Surrogate-model predictions for known or invented materials (not calculations).

[ML-r²SCAN] monoclinic AgGeTaO5 [#15], 300 K: wave-like tunneling share of κ_L in percent = 26.9
[ML-r2SCAN+rVV10] orthorhombic rubidium cadmium bromide (RbCdBr3) [#62], 300 K: wave-like tunneling share of κ_L in percent = 27.1
[ML-r²SCAN] triclinic TaNb7O16F8 [#2], 300 K: wave-like tunneling share of κ_L in percent = 20.8
[ML-r2SCAN+U] trigonal CoMnSnO6 [#163], 300 K: wave-like tunneling share of κ_L in percent = 1.7
[ML-r2SCAN+U] monoclinic Fe3Al5O12 [#12], 300 K: wave-like tunneling share of κ_L in percent = 4.4
[ML-r2SCAN+rVV10] orthorhombic sodium trisulfide (Na2S3) [#62], 300 K: wave-like tunneling share of κ_L in percent = 23.9
[ML-r2SCAN+rVV10] monoclinic Ba2BiYS5 [#4], 300 K: wave-like tunneling share of κ_L in percent = 14.8
[ML-r²SCAN] tetragonal La4MnCdBiAs2O3 [#115], 300 K: wave-like tunneling share of κ_L in percent = 3.6
[ML-r²SCAN] Nd2Re2O7 [Fd-3m], at 300 K: wave-like tunneling share of κ_L in percent = 9.8
[ML-r²SCAN] trigonal BaSrMg4As4 [#164], 300 K: wave-like tunneling share of κ_L in percent = 2.2
[ML-r2SCAN+rVV10] cubic Sb4SiSe8 [#216], 300 K: wave-like tunneling share of κ_L in percent = 28.1
[ML-r2SCAN+rVV10] rhombohedral AlSiS [#166], 300 K: wave-like tunneling share of κ_L in percent = 0.2
[ML-r²SCAN] orthorhombic RbH2VO4 [#43], 300 K: wave-like tunneling share of κ_L in percent = 40.5
[ML-r2SCAN+rVV10] tetragonal HgMgTe2 [#122], 300 K: wave-like tunneling share of κ_L in percent = 11.9
[ML-r2SCAN+rVV10] rhombohedral Ca6N2Se3 [#167], 300 K: wave-like tunneling share of κ_L in percent = 12.6
[ML-r²SCAN] monoclinic Y2MnNpS6 [#14], 300 K: wave-like tunneling share of κ_L in percent = 17.9
[ML-r2SCAN+rVV10] orthorhombic K2NaGaAs2 [#72], 300 K: wave-like tunneling share of κ_L in percent = 6.5
[ML-r²SCAN] Mg2ZrO4 [Pbam], at 300 K: wave-like tunneling share of κ_L in percent = 8.8
[ML-r2SCAN+rVV10] La3AgSiTe7 [P63], at 300 K: wave-like tunneling share of κ_L in percent = 11.3
[ML-r²SCAN] cubic Cs2NaBiF6 [#225], 300 K: wave-like tunneling share of κ_L in percent = 26.8
[ML-r2SCAN+U] hexagonal AuTlF6 [#186], 300 K: wave-like tunneling share of κ_L in percent = 22.8
[ML-r²SCAN] tetragonal KMgAs [#129], 300 K: wave-like tunneling share of κ_L in percent = 2.0
[ML-r²SCAN] monoclinic TlGdPdO3 [#12], 300 K: wave-like tunneling share of κ_L in percent = 11.5
[ML-r2SCAN+U+rVV10] monoclinic Mn3InGaSi3O12 [#10], 300 K: wave-like tunneling share of κ_L in percent = 15.6